Estimates, from a fitted model

For each compound: ML-estimated thermal conductivity [W m⁻¹ K⁻¹]; ML-estimated melting temperature T_m [K]; ML-estimated shear modulus [gigapascals]; ML-estimated formation enthalpy [eV/atom]; ML-estimated bulk modulus [GPa]
Ru0.6Pt0.4, 74 2098 150 0.00 290
Ta2WO8, 3.8 1932 79 -2.7 140
NaCdSb, 1.1 933 14 -0.38 31
LiInSb2Se6, 0.66 835 14 -0.48 28
Pd2Ru, 74 1775 90 0.06 230
Ti1.96Hf0.04Zr3, 15 1652 34 -0.05 90
Na0.5Tl0.5KTe, 0.54 867 7.5 -0.9 16
SeF4, 1.3 250 7.0 -1.7 11
InCl3, 1.7 681 7.8 -1.4 13
BaLi4Sb2, 2.0 1309 24 -0.9 30
Zr3Si, 6.6 2060 63 -0.63 110
Eu2Si2O7 (europium pyrosilicate), 5.0 1901 54 -3.4 130
AlSb0.14P0.86, 17 1960 45 -0.70 80
Cu0.55Ag0.4In0.98Ga0.02Te2, 1.7 1005 17 -0.31 39
Sr2Yb2Er2Si6O21, 3.5 2082 60 -3.5 130
Cs4Hg2BCl11, 0.35 623 6.0 -1.6 14